To the reader: each result here is what a machine-learned model estimates the named functional would give, not a calculation or measurement. Some random noise has been added.

The Eb for neutral pair from neutral constituents (positive = bound) for Br on Ge's site next to interstitial Mo in diamond-cubic Ge (Fd-3m), according to ML-predicted HSE06, is 1.9 eV.
The predicted binding energy of the complex (energy cost of separating the pair) for neutral defects for Bi on Ga's site next to interstitial C in zinc-blende GaAs (F-43m), using ML-predicted HSE06, is about 1.0 eV.
The ML-predicted r2SCAN+rVV10 number for the relaxed separation work (lower of the values for leaving the impurity on the film or on the substrate) of the Ni (111)/ZrO₂ (100) (polar orthorhombic hafnia type) junction incorporating H at a dose of 1.3e15 cm^-2 (remark: this method failed a lab check: a work of adhesion's change between two substrates) is 0.33 J/m².
Within ML-predicted HSE06, the E_bind (isolated defects minus complex) for neutral defects for the Pt_In–V_P center in zinc-blende indium(III) phosphide (F-43m) comes to about 0.7 eV.
Next is a Ba-vacancy complex in diamond-cubic Ge, where ML-predicted HSE06 puts the binding energy (positive if they attract) (between neutral defects) at about 2.9 eV.
According to ML-predicted r2SCAN, the minimum segregation energy (interface minus semiconductor interior, at the most favourable site) for the Ga-on-Si substitution at the junction of Sc₀.₈Y₀.₂O₁.₅ and Si (001) (remark: an idealized interface; a learned potential made the glass) equals 0.1 eV.
The table lists the ML-predicted HSE06 binding energy (positive if they attract) (between neutral defects) for Bi on Ge's site next to interstitial Nb in diamond-cubic Ge (Fd-3m) as 0.3 eV.
Our ML-predicted HSE06 estimate of the pair binding energy (positive if bound) for neutral pair from neutral constituents for a Pt–Ag defect pair (Pt_{i}–Ag_{i}) in cadmium(II) telluride is 1.2 eV.
Here the incremental interstitial binding energy for diamond cubic Si (Fd-3m, No. 227) containing an extra vanadium atom between lattice sites attached to a vacancy decorated with four Se on adjacent substitutional sites (remark: all defects neutral) is given by ML-predicted HSE06 as about 0.5 eV.
The ML-predicted HSE06 result for the binding energy (positive if they attract) (between neutral defects) of Al on Si's site next to Sc on Ge's site in zinc-blende SiGe (F-43m, an ordered alloy) is 1.1 eV.
